Estimates from a network trained on simulations for real and hypothetical materials.

formula; space group; functional; remark; result
Ba2BiIrO6; Fm-3m; ML-HSE; -; predicted bandgap energy 0.83 eV
GaN2Y; Pna2_1; ML-r²SCAN; -; electronic contribution to the dielectric constant from r2SCAN 5.88
Mn2Fe3Ge; I41/amd; ML-r2SCAN, quasi-harmonic to first order; -; r2SCAN-calculated average linear thermal expansivity at T = 300 K 13.6 10⁻⁶/K
orthorhombic ScAlN2 (010) [wurtzite (10-10)] grown on monoclinic NiPS3 (001); -; ML-r2SCAN+rVV10 with HSE06 band edges; -; VBO (ScAlN2 relative to NiPS3) 1.19 eV
V7CuNiPt3; P-6; ML-r²SCAN; without LO-TO splitting; top zone-centre optical mode 312 cm^-1
monoclinic Nb6C5 (11-1) contact to tetragonal LaCuOSe (100); -; ML-r2SCAN+rVV10 with HSE06 band edges; this method failed a lab check; E_c − E_F at the interface 1.24 eV
Sr12Ca3Mg; P4/mmm; ML-r²SCAN; -; Drude plasma energy ħΩ_p 2.33 eV
O30Te9W; R-3; ML-HSE; -; predicted bandgap energy 3.01 eV
fluorite-type PrH2 (111) contact to zinc-blende AlSb (100); -; ML-r2SCAN+rVV10 with HSE06 band edges; "this method failed a lab check; 4f levels left out"; E_c − E_F at the interface 0.80 eV
Lu6O12Te; R-3; ML-DD-RSH-CAM with spin-orbit coupling; -; predicted bandgap energy 6.00 eV
Sc2SrCo; P-1; ML-r²SCAN; -; formation energy 0.03 eV per atom
AlN (10-10)/Sr interface; -; ML-r²SCAN; -; interfacial energy 1.43 J m-2
Ca solute in Cu at 800 K; -; ML-r²SCAN; -; grain boundary segregation free energy -1.33 eV
tetragonal Si3Ge (112) [diamond structure (110)]/fluorite ThO2 (111); -; ML-r2SCAN+rVV10; this method failed a lab check; ideal work of separation 1.44 J m-2
K0.5Na0.5SbO3/CaZr0.5Sn0.5O3 heterojunction, coherently strained to (001)-oriented Ba0.5Sr0.5HfO3; -; an ML model of a dielectric-dependent hybrid with spin–orbit coupling; this method failed a lab check; CBO (CaZr0.5Sn0.5O3 relative to K0.5Na0.5SbO3) 3.95 eV
Ga2MgO6Pb; R-3; ML-r2SCAN+rVV10; -; predicted bandgap energy 2.04 eV